# Properties predicted by machine learning for known or invented materials

A neutral O-site vacancy in Sn₃Zr₅Pb₈O₂₄ (Pm) (O-rich) was studied in ML-DFT-r2SCAN, where its E_form equals 3.9 eV. Mn₃Ti₃SiAs₂ (P-62m) was studied in ML-DFT-r2SCAN, where its plasma energy ħω_p equals 2.2 eV.